Predictions of a model fitted to DFT for possibly hypothetical materials:

Lu₂MoO₆ (P2₁2₁2₁), H interstitial (Hᵢ), at the chemical potential limit most favorable to the defect
functional: ML-r2SCAN with HSE06 band edges
remark: further charges may be stable
formation energy with Fermi level in mid gap: -0.3 eV

Ca4Al2Si2O11 (C2), Mg on Al's site, in the growth that favours it most
functional: ML-r2SCAN with HSE06 band edges
remark: further charges may be stable
formation energy with Fermi level in mid gap: -0.7 eV

silica (P3₂21), Al on the Si site (Al_{Si})
functional: an ML model of the study of a defect (r2SCAN, against HSE06's band edges, with one trapped carrier's self-interaction removed)
remark: further charges may be stable
defect's formation energy in mid-gap, under the growth that favours it: 0.3 eV

Sr₃RaNb₂O₉ (P-3m1), O monovacancy (V_{O}), at the chemical potential limit most favorable to the defect
functional: ML-r2SCAN with HSE06 band edges
remark: further charges may be stable
formation energy with Fermi level in mid gap: -1.9 eV

Zr₂NbO₂N₃ (Cmc2₁), N monovacancy (V_{N})
functional: an ML model of the study of a defect (r2SCAN, against HSE06's band edges)
remark: further charges may be stable
defect's formation energy in mid-gap, under the growth that favours it: 0.8 eV

Ba₂SrWO₆ (R-3), H interstitial (Hᵢ), at the chemical potential limit most favorable to the defect
functional: ML-r2SCAN with HSE06 band edges
remark: further charges may be stable
formation energy with Fermi level in mid gap: 0.2 eV

hafnium germanate (I4₁md), In on the Hf site (In_{Hf}), at the chemical potential limit most favorable to the defect
functional: ML-r2SCAN with HSE06 band edges
remark: further charges may be stable
formation energy with Fermi level in mid gap: 0.6 eV

ordered BeGeAs₁.₅P₀.₅ (C2), Be monovacancy (V_{Be}), at the chemical potential limit most favorable to the defect
functional: ML-r2SCAN+rVV10 with HSE06 band edges
remark: further charges may be stable
formation energy with Fermi level in mid gap: 1.9 eV